C8H24F6N7NiP in P-1
functional: ML-r2SCAN+rVV10
mean electron effective mass: 18.1 m_e

Y4Te7 in P-42m, No. 111
functional: ML-r2SCAN meta-GGA
estimated band gap: 0.00 eV

Pt4Sc3YSb4 in P-43m, No. 215, temperature: 300
functional: ML-r2SCAN+rVV10
mean lattice thermal conductivity with one isotope of each element at 300 K by the Boltzmann equation in r2SCAN: 6.7 W/(m K)

tetragonal BaTe2 (100)/stannite Ag2ZnSnS4 (001) junction
functional: ML-r2SCAN+rVV10 with HSE06 band edges
valence offset (film less substrate): 0.90 eV

W7Ge3 in P42/m, No. 84, (112) slab
functional: ML-r2SCAN meta-GGA
work function: 4.39 eV

(Ba,Li)O_x-inserted amorphous SiO2/HfO2 (inserted cations: 50% Ba, 50% Li)
functional: ML-r2SCAN meta-GGA
remark: a learned potential made the glass; this method failed a lab check; the HfO2 is largely crystalline
threshold shift: -1.199 V

FeAl on Ge(001)
functional: ML-r2SCAN meta-GGA
interface energy: 1.00 J/m²

Se-Ga-As glass (28 at.% Ga and 9 at.% As, balance Se)
functional: ML-r2SCAN with HSE06's shift
remark: a learned potential made the glass; this method failed a lab check
estimated Tauc gap: 1.62 eV

BiHo3Se6 in C2/m, No. 12, neutral vacant Se site (Va_{Se}), under selenium-rich conditions
functional: ML-r2SCAN+rVV10
formation energy: 3.03 eV

BaAu3GaS4 in Pc, (010) surface, from the bulk band edges
functional: ML-r2SCAN meta-GGA
ionization energy: 5.57 eV

Te-As-Si-Se glass (28 at.% As, 27 at.% Si and 14 at.% Se, balance Te)
functional: ML-r2SCAN+D3
remark: a learned potential made the glass
estimated gap without tail states: 1.41 eV

In2FePd in Cmcm, No. 63
functional: ML-r2SCAN meta-GGA
formation energy: -0.15 eV/atom

GaBe4Na7N6 in C222, No. 21, (310) slab
functional: ML-r2SCAN meta-GGA
ionization energy: 2.24 eV

Ba4Nb2WO12 in R-3m, interstitial H
functional: ML-DD-RSH-CAM
remark: further charges may be stable
transition level above valence band (0/-1): 4.97 eV

V3RhO9 in P4/ncc, No. 130
functional: ML-HSE06, on the structure from r2SCAN+U
electronic permittivity: 4.78

TaZr gate electrode on a-HfO2, with 4.5 interfacial O atoms per nm²
functional: ML-r2SCAN meta-GGA
remark: a learned potential made the glass
unrelaxed work of separation: 3.42 J/m²